{"compound": "PbTiO3–PbHfO3 heterointerface on a (001) KNb0.5Sb0.5O3 substrate", "method": "an ML model of a dielectric-dependent hybrid + spin-orbit coupling", "remark": "this method failed a lab check", "conduction band lineup (PbHfO3 measured from PbTiO3) [eV]": 0.5}
{"compound": "β-Ga0.75Al1.25O3–β-Ga1.75In0.25O3 heterointerface on a (001) β-AlGaO3 substrate", "method": "an ML model of a dielectric-dependent hybrid + spin-orbit coupling", "remark": "this method failed a lab check", "conduction band lineup (β-In0.25Ga1.75O3 measured from β-Al1.25Ga0.75O3) [eV]": -1.4}
{"compound": "β-Ga1.75In0.25O3–β-AlGa0.75In0.25O3 heterointerface on a (010) β-Al1.25Sc0.25Ga0.5O3 substrate", "method": "an ML model of a dielectric-dependent hybrid + spin-orbit coupling", "remark": "this method failed a lab check", "conduction band lineup (β-AlIn0.25Ga0.75O3 measured from β-In0.25Ga1.75O3) [eV]": 0.9}
{"compound": "β-Al0.75Ga1.25O3/β-Sc2O3 on β-Ga2O3(001)", "method": "an ML model of a dielectric-dependent hybrid + spin-orbit coupling", "remark": "this method failed a lab check", "conduction band lineup (β-Sc2O3 measured from β-Al0.75Ga1.25O3) [eV]": 0.7}
{"compound": "NaSbO3–SrTi0.25Hf0.75O3 heterointerface on a (001) SrTiO3 substrate", "method": "an ML model of a dielectric-dependent hybrid + spin-orbit coupling", "remark": "this method failed a lab check", "conduction band lineup (SrHf0.75Ti0.25O3 measured from NaSbO3) [eV]": 2.3}
{"compound": "β-Ga2O3/β-Al1.5Ga0.5O3 on β-Al2O3(010)", "method": "an ML model of a dielectric-dependent hybrid + spin-orbit coupling", "remark": "this method failed a lab check", "conduction band lineup (β-Al1.5Ga0.5O3 measured from β-Ga2O3) [eV]": 1.6}
{"compound": "BiScO3–K0.5Ag0.5Ta0.5Sb0.5O3 heterointerface on a (001) PrScO3 substrate", "method": "an ML model of a dielectric-dependent hybrid + spin-orbit coupling", "remark": "this method failed a lab check", "conduction band lineup (K0.5Ag0.5Ta0.5Sb0.5O3 measured from BiScO3) [eV]": 0.3}
{"compound": "Pb0.5Ca0.5SnO3–LaIn0.75Sc0.25O3 heterointerface on a (001) Ba0.5Pb0.5TiO3 substrate", "method": "an ML model of a dielectric-dependent hybrid + spin-orbit coupling", "remark": "this method failed a lab check", "conduction band lineup (LaSc0.25In0.75O3 measured from Ca0.5Pb0.5SnO3) [eV]": 1.6}